compound & space group & case & theory & remark & result \\
\hline
PtF$_5$ & C2/c, no. 15 & - & ML-r2SCAN+rVV10 & - & electron effective mass 12.7 m_e \\
Na(110) bonded to SiC(110) (zinc blende structure) & - & - & ML-r2SCAN+rVV10 & this method failed a lab check & work of separation 1.34 J/m² \\
Rh$_2$W (141) & Immm, no. 71 & - & an ML model of the study of adsorption in HSE06 (starting from r2SCAN's structures) & - & adsorption energy of H by HSE06 -0.85 eV \\
CdRbCl$_3$ & Pnma, no. 62 & Cd-on-Rb antisite defect (CdRb) & ML-HSE06 & further charges may be stable & transition level above valence band (+1/0) 3.81 eV \\